Estimates, from a fitted model

The ML-estimated refractive index of Al0.16In0.84N lies near 2.68.